Surrogate-model predictions

{"compound": "zinc-blende AlAs", "space_group": "F-43m", "system": "B on Al's site next to Te on As's site", "method": "ML-HSE06", "binding energy (positive if they attract) (B_Al(0) + Te_As(+1) → B_Al–Te_As(+1)) [eV]": 0.11}
{"compound": "tetragonal SrTiO3", "space_group": "I4/mcm", "system": "La on Sr's site next to interstitial Cl", "method": "surrogate HSE06", "remark": "shallow levels aren't counted", "transition level above valence band (+1/0) [eV]": 2.55}
{"compound": "hexagonal La2O3", "space_group": "P-3m1", "system": "F on O's site next to Ta on La's site", "method": "estimated HSE06", "remark": "shallow levels aren't counted", "transition level above valence band (+3/+1) [eV]": 4.35}
{"compound": "beta-Si3N4", "space_group": "P63/m", "system": "Li on Si's site next to Zn on Si's site", "method": "surrogate HSE06", "remark": "shallow levels aren't counted", "transition level above valence band (+1/0) [eV]": 0.26}
{"compound": "rhombohedral lanthanum aluminium oxide", "system": "Hf–Mn defect pair (Hf(La)–Mn(La))", "method": "ML-HSE06", "binding energy (positive if they attract) (Hf_La(+1) + Mn_La(+1) → Hf_La–Mn_La(+2)) [eV]": 0.13}
{"compound": "α-gallium mononitride", "system": "Cd–O defect pair (Cd(Ga)–O(i))", "method": "surrogate HSE06", "remark": "shallow levels aren't counted", "transition level below conduction band (+1/0) [eV]": 2.84}
{"compound": "silicon(IV) oxide (SiO2)", "space_group": "P3_221", "system": "Ga diffusing interstitially, α-quartz, charge state +1", "method": "ML-predicted r2SCAN", "migration barrier [eV]": 0.27}
{"compound": "ceria (ceric oxide)", "system": "N–N defect pair (N(O)–N(O))", "method": "ML-HSE06", "remark": "shallow levels aren't counted", "transition level below conduction band (+4/+3) [eV]": 1.67}
{"compound": "ZnSe", "space_group": "F-43m", "system": "Te migration by the vacancy mechanism, zinc-blende, on Se's site, paired with a vacancy of Se, charge +2", "method": "surrogate r2SCAN", "migration barrier [eV]": 1.88}
{"compound": "rutile GeO2", "space_group": "P42/mnm", "system": "Ba on Ge's site next to F on O's site", "method": "surrogate HSE06", "remark": "shallow levels aren't counted", "transition level above valence band (+2/+1) [eV]": 0.27}
{"compound": "carbon (C)", "space_group": "Fd-3m", "system": "Ti diffusing interstitially, diamond-cubic, charge state +2", "method": "ML-r2SCAN", "migration barrier [eV]": 2.34}
{"compound": "aluminum(III) oxide (Al2O3)", "space_group": "C2/m", "system": "Mn diffusing interstitially, θ-phase, charge state +4", "method": "ML-r2SCAN", "migration barrier [eV]": 1.71}
{"compound": "monoclinic ZrO2", "space_group": "P21/c", "system": "I on O's site next to interstitial H", "method": "ML-HSE06", "remark": "shallow levels aren't counted", "transition level above valence band (0/-2) [eV]": 4.91}
{"compound": "germanium-I", "system": "Br–Sn defect pair (Br(Ge)–Sn(Ge))", "method": "ML-predicted HSE06", "remark": "shallow levels aren't counted", "transition level above valence band (+2/+1) [eV]": 0.28}
{"compound": "polar orthorhombic hafnium(IV) oxide", "space_group": "Pca2_1", "system": "Li–N defect pair (Li(Hf)–N(O))", "method": "ML-estimated HSE06", "binding energy (positive if they attract) (Li_Hf(-3) + N_O(-1) → Li_Hf–N_O(-4)) [eV]": -0.81}
{"compound": "cubic boron monoarsenide", "system": "C–Ti defect pair (C(B)–Ti(B))", "method": "ML-predicted HSE06", "binding energy (positive if they attract) (Fermi level at mid-gap) [eV]": 0.15}
{"compound": "wurtzite ZnO", "space_group": "P63mc", "system": "Al on Zn's site next to Mn on Zn's site", "method": "ML-HSE06", "binding energy (positive if they attract) (Al_Zn(+1) + Mn_Zn(+1) → Al_Zn–Mn_Zn(+2)) [eV]": -0.42}
{"compound": "titanium disilicide (TiSi2)", "space_group": "Fddd", "system": "B–vacancy pair moving on the Ti sublattice, C54", "method": "ML-predicted r2SCAN", "migration barrier [eV]": 3.18}
{"compound": "boron nitride (BN)", "space_group": "P6_3/mmc", "system": "Co diffusing interstitially, hexagonal, charge state +1", "method": "ML-r2SCAN", "migration barrier [eV]": 0.15}
{"compound": "rutile tin(IV) oxide", "system": "Cl–Mn defect pair (Cl(O)–Mn(Sn))", "method": "ML-HSE06", "remark": "shallow levels aren't counted", "transition level above valence band (+2/+1) [eV]": 0.58}
{"compound": "zinc-blende CdTe", "space_group": "F-43m", "system": "interstitial Co next to interstitial Li", "method": "estimated HSE06", "binding energy (positive if they attract) (Co_i(+1) + Li_i(+1) + 2 e⁻ → Co_i–Li_i(0)) [eV]": -0.13}
{"compound": "elemental silicon (Si)", "space_group": "Fd-3m", "system": "Fe–vacancy pair moving on the Si sublattice, diamond-cubic, charge state +1", "method": "ML-estimated r2SCAN", "migration barrier [eV]": 1.41}
{"compound": "zinc-blende GaAs", "space_group": "F-43m", "system": "As on Ga's site next to F on As's site", "method": "ML-estimated HSE06", "binding energy (positive if they attract) (As_Ga(+1) + F_As(+1) → As_Ga–F_As(+2)) [eV]": 1.53}
{"compound": "zinc telluride (ZnTe)", "space_group": "F-43m", "system": "Br diffusing interstitially, zinc-blende, charge state -1", "method": "ML-estimated r2SCAN", "migration barrier [eV]": 0.94}